Crystal  Space group  Functional  Volume-specific absorption cross-section σ$_{abs}$/V of a small sphere in H₂O (400–700 nm) [μm²/μm³]
CrTaGe  Pnma  ML-r2SCAN  12
YCa  Cmcm  ML-r2SCAN  34
HfCrMnGa  F$\bar{4}$3m  ML-r2SCAN  12
HfGaSb  P4/nmm  ML-r²SCAN+rVV10  11